Output of a DFT surrogate for possibly hypothetical materials (not simulated directly).

Formula & Theory & Remark & ΔV$_{th}$ [V] \\
\hline
amorphous SiO2/HfO2 with an oxide layer of 75% Yb and 25% Lu & ML-r2SCAN meta-GGA & a learned potential made the glass; this method failed a lab check; the HfO2 is largely crystalline & -0.262 \\